Properties predicted by machine learning for possibly hypothetical materials.

I41/amd Sn(100) on C2/m AlWO4(20-1)
functional: ML-r2SCAN+rVV10 with HSE06 band edges
remark: this method failed a lab check
Schottky barrier to the conduction band: 0.35 eV

NbB2 (10-11)/FeP2 (010) interface
functional: ML-r2SCAN+rVV10 with HSE06 band edges
remark: this method failed a lab check
Schottky barrier to the conduction band: 0.28 eV

CoPt (001)/rhombohedral Ga2O3 (0001) interface
functional: ML-r2SCAN+rVV10 with HSE06 band edges
remark: this method failed a lab check
Schottky barrier to the conduction band: 1.12 eV

Nb3Al2C (100)/ScN (100) interface
functional: ML-r2SCAN+rVV10 with HSE06 band edges
remark: this method failed a lab check
Schottky barrier to the conduction band: -0.05 eV

Fm-3m DyH2(111) on R3m InSe(0001)
functional: ML-r2SCAN+rVV10 with HSE06 band edges
remark: this method failed a lab check; 4f levels left out
Schottky barrier to the conduction band: 0.09 eV

Nb5Ge3 (211)/BaCu4S3 (011) interface
functional: ML-r2SCAN+rVV10 with HSE06 band edges
remark: this method failed a lab check
Schottky barrier to the conduction band: 0.10 eV

P63/mmc Sr(0001) on P-4m2 InGaAs2(100) [zincblende (110)]
functional: ML-r2SCAN+rVV10 with HSE06 band edges
remark: this method failed a lab check
Schottky barrier to the conduction band: 0.01 eV

ScB2 (11-20)/Ba2MgWO6 (110) interface
functional: ML-r2SCAN+rVV10 with HSE06 band edges
remark: this method failed a lab check
Schottky barrier to the conduction band: 0.32 eV

Hf3Te2 (001)/BaTe3 (001) interface
functional: ML-r2SCAN+rVV10 with HSE06 band edges
remark: this method failed a lab check
Schottky barrier to the conduction band: 0.07 eV

Mo2N (001)/MgF2 (100) interface
functional: ML-r2SCAN+rVV10 with HSE06 band edges
remark: this method failed a lab check
Schottky barrier to the conduction band: 2.21 eV

P63/mmc Hf(10-10) on Fd-3m CoAl2O4(110)
functional: ML-r2SCAN+rVV10 with HSE06 band edges
remark: this method failed a lab check
Schottky barrier to the conduction band: 2.34 eV

P4/mmm NbRu(101) on R-3m CuGaO2(01-12)
functional: ML-r2SCAN+rVV10 with HSE06 band edges
remark: this method failed a lab check
Schottky barrier to the conduction band: 0.84 eV

Ti (0001)/Ca2SnO4 (010) interface
functional: ML-r2SCAN+rVV10 with HSE06 band edges
remark: this method failed a lab check
Schottky barrier to the conduction band: 0.47 eV

Fm-3m Pt(100) on Fm-3m GeTe(111)
functional: ML-r2SCAN+rVV10 with HSE06 band edges
remark: this method failed a lab check
Schottky barrier to the conduction band: 0.28 eV

VRh3 (100)/Bi2OS2 (001) interface
functional: ML-r2SCAN+rVV10 with HSE06 band edges
remark: this method failed a lab check
Schottky barrier to the conduction band: -0.39 eV

Tc (0001)/BiAlO3 (11-20) interface
functional: ML-r2SCAN+rVV10 with HSE06 band edges
remark: this method failed a lab check
Schottky barrier to the conduction band: 1.00 eV